Estimates, from a fitted model

Each compound, then its ML-estimated lattice thermal conductivity [W/m·K]
Ga2 Mg1 P4 Sn1: 21
InSb0.06P0.94: 30
Ag6 Ge3 In2 Te15 Zn3: 0.66
Ga(BW)2: 16
CoGeTe3: 2.1
CeLuP0.03Sb0.97: 3.1
PrIrSn: 2.8
B3Fe1.26Ir2.74Ti2: 10
Al1 O1: 31
Ba1 Bi2 Eu1: 1.1
Yb0.235Eu0.705Os4Sb12.07: 1.6
Nb0.86CoSb0.92Pb0.08: 3.6
Ge1 Os1 Sb1: 6.2
Mg2 Si2 Yb1: 4.4
Cu2Al0.1Ge0.9Se3 (Imm2): 2.3
Ba5Al2Sb6: 0.79
AgSbTe1.08Se0.92 (Fm-3m): 0.46
EuPd2Al4: 4.1
Te4 Tl2 Zn3: 0.77
Cu2 Eu1 Te2: 1.2
TbB4N (Pbam): 21
Sr0.92Co3.8Ni0.2As12.04: 4.3
Bi2 Cd2 Sr1: 1.1
Ba0.736Sr0.184Fe4Sb12.04: 1.8